A fitted model's guesses for possibly hypothetical materials:

Ca5Co3Si4O16 (P-1) by ML-r²SCAN+U and HSE06 -> high-frequency dielectric constant ε∞ 3.05
double-layer TaSe₂Cl₂ by ML-r²SCAN+rVV10 (remark: this method failed a lab check) -> W_sep 0.234 J/m²
cubic Ir₂NiGe(210) slab (F-43m, #216) by ML-DFT-r2SCAN -> work function φ 4.89 eV
orthorhombic ZnRuTeS₆ (Cccm, #66) by ML-DFT-HSE06 -> estimated band gap 0.37 eV